Estimated by a model fitted to DFT

crystal; space group; case; functional; remark; result
monoclinic ZrO2; P21/c; indium substituting for zirconium next to a Nb_Zr substitution; ML-HSE06; -; association energy for In_Zr(-1) + Nb_Zr(-1) → In_Zr–Nb_Zr(-2) -0.13 eV
SiC; -; Mo_Si-V_Si pair, q = 0, 4H; surrogate r2SCAN; -; hopping barrier for long-range diffusion 5.19 eV
wurtzite GaN; P63mc; Li on Ga's site next to interstitial Cu; ML-predicted HSE06; -; complex binding energy for total charge -1 2.32 eV
silicon; -; complex of an extra, interstitial cobalt atom and an extra, interstitial hydrogen atom; ML-predicted HSE06; shallow levels aren't counted; thermodynamic charge transition level (+2/0) from the valence band 0.06 eV
monoclinic HfO2; -; La on Hf's site next to a vacancy of Hf; ML-predicted HSE06; -; binding energy for La_Hf(-1) + v_Hf(-2) → La_Hf–v_Hf(-3) 0.77 eV
alpha-quartz SiO2; P3221; Fe on Si's site next to K on Si's site; surrogate HSE06; -; binding energy (Fermi level at the conduction band's bottom) -1.77 eV
cubic BN; -; extra H atom between lattice sites as a nearest neighbour of Cr at an interstitial site; ML-estimated HSE06; shallow levels aren't counted; position of the +3/+2 level above the VBM 1.26 eV
wurtzite AlN; P63mc; Ge_Al-Mo_Al complex; ML-HSE06; shallow levels aren't counted; transition level above valence band (+1/0) 4.1 eV
beta-Ga2O3; C2/m; complex of carbon at a gallium site and phosphorus on the gallium site; ML-predicted HSE06; -; binding energy (positive if they attract) (between neutral defects) 1.31 eV
bixbyite In2O3; -; Cr_i carrying total charge +4; estimated r2SCAN; -; diffusion barrier 1.5 eV
HfZrO4; Pc; Al_Hf-Li_Zr complex, an ordered alloy; ML-predicted HSE06; -; defect-pair binding energy for Al_Hf(-1) + Li_Zr(0) → Al_Hf–Li_Zr(-1) 1.04 eV